Machine-learning estimates (not calculations):

ZnCdTe2 (space group I-42d), missing cadmium atom (VCd), in the growth that favours it most
functional: ML-r²SCAN+rVV10 with HSE06 band edges
remark: further charges may be stable
energy of defect formation with the Fermi level at the gap centre: 0.72 eV

Ga4Si7P12Te4 (space group P-43n)
functional: ML-r²SCAN+rVV10
predicted band gap Eg: 0.52 eV

CaMgO2 (space group R-3m), missing oxygen atom (VO)
functional: ML-DD-RSH-CAM
remark: further charges may be stable
donor level (+/0) above Ev: 5.13 eV

β-Ga1.5Al0.5O3/β-In0.5Al0.5GaO3 interface, strained to β-Al1.5Ga0.5O3 (001)
functional: an ML model of a dielectric-dependent hybrid + SOC
remark: this method failed a lab check
valence band step from β-Al0.5In0.5GaO3 to β-Al0.5Ga1.5O3: -0.33 eV

glassy Ge0.17Te0.59S0.24
functional: ML-r²SCAN+rVV10
remark: a learned potential made the glass
ρ: 4.78 g cm⁻³

CoKO2 (space group P2_1/c)
functional: ML-r²SCAN, quasi-harmonic to first order
r2SCAN-calculated average linear thermal expansivity at T = 300 K: 17.9 ppm/K

RhBi2 in contact with α-Ga2O3(0001)
functional: ML-r²SCAN with HSE06 band edges
remark: this method failed a lab check
ΦBn: 1.71 eV

NbTaH16O12 (space group C2/m)
functional: ML-r2SCAN
me*: 6.7 m₀

SrAl2Se7Bi2 (space group R32), selenium self-interstitial (Se_i)
functional: ML-r²SCAN with HSE06 band edges
remark: further charges may be stable
donor level (+/0) above Ev: 0.60 eV

MgCaBaTe3 (space group R3m), (11-20) surface
functional: ML-r2SCAN
ionization potential: 4.85 eV

bilayer Pd2TlSe3
functional: ML-r²SCAN+rVV10
remark: this method failed a lab check
ideal work of separation: 0.526 J m-2

melt-quenched amorphous W0.48La0.43Fe0.09
functional: ML-r2SCAN
remark: a learned potential made the glass; the modulus is about 15% above a fully relaxed glass's
modulus of elasticity: 50.8 GPa

a-SiO2/a-HfO2 interface with W–Ge oxide interlayer (cation ratio 75:25)
functional: ML-r2SCAN
remark: a learned potential made the glass; this method failed a lab check; the HfO2 is largely crystalline
ΔVt: -0.193 V

glassy Al0.64Si0.18B0.14Sr0.04O1.57
functional: ML-r2SCAN
remark: a learned potential made the glass
static relative permittivity: 6.98

Ir7Ru3Re2 (space group Amm2)
functional: ML-r2SCAN
predicted band gap Eg: 0.00 eV

AuCuBa (space group P6_3/mmc)
functional: ML-r²SCAN+rVV10
predicted band gap Eg: 0.00 eV

Tl2Pd5S6 (space group P-3)
functional: ML-r2SCAN
formation enthalpy: -0.41 eV atom⁻¹

a-SiO2/a-HfO2 interface with Ra–Sm oxide interlayer (cation ratio 75:25)
functional: ML-r2SCAN
remark: a learned potential made the glass; this method failed a lab check; the HfO2 is largely crystalline
ΔVt: -0.976 V

amorphous Ge34Si9Se34Te23
functional: ML-r2SCAN
remark: a learned potential made the glass
static relative permittivity: 16.7

Cu4HfLu8O16 (space group P-3)
functional: ML-r²SCANh
predicted band gap Eg: 3.53 eV

glassy Ga0.58Ge0.31Al0.06Sn0.05O1.68
functional: ML-r²SCAN+rVV10
remark: a learned potential made the glass
formation energy E_f: -1.94 eV atom⁻¹

HfBaSi3O9 (space group P-6c2), nickel at the hafnium position (NiHf), in the growth that favours it most
functional: ML-r²SCAN with HSE06 band edges
remark: further charges may be stable
energy of defect formation with the Fermi level at the gap centre: 0.85 eV

In0.75Al0.25As0.3125P0.125Sb0.5625/InP on InP(001)
functional: ML-HSE06 + SOC
remark: this method failed a lab check
conduction band step from In0.75Al0.25As0.3125P0.125Sb0.5625 to InP: -0.24 eV

Cd0.5625Zn0.4375Se/Ga0.4375In0.5625As interface, strained to GaAs (001)
functional: ML-HSE06 + SOC
remark: this method failed a lab check
valence band step from In0.5625Ga0.4375As to Zn0.4375Cd0.5625Se: -0.89 eV